Estimates, from a fitted model

# ML-estimated band gap [eV]; ML-estimated melting point [K]; ML-estimated high-frequency permittivity; ML-estimated Young's modulus E [GPa]
In8S7.78Te7.22: 1.28 1000 9.9 41.0
strontium zinc sulfide (SrZnS2) (Pmc2_1): 3.28 1500 5.0 78
K3V9Te4O32: 2.41 970 4.52 60
lanthanum bismuth selenide (La1.21Bi0.79Se3): 0.59 1600 13.1 71
Sr1.7Ca0.3BIN2: 3.45 1400 3.75 47.2
K2CdGeS4: 3.26 1100 4.32 33.5
Ba3Cd1.97Mg0.03Sb4: 0.28 1300 13.3 52
SnSbO2I: 2.09 900 6.8 51